formula & symmetry & method & remark & result \\
\hline
largely disordered RuSc on amorphous ZrO2 & - & ML-r2SCAN & a learned potential made the glass; this method failed a lab check & effective gate work function φm,eff 3.57 eV \\
CdZn4S4Se & Imm2 & ML-HSE06 & - & electronic dielectric constant 5.35 \\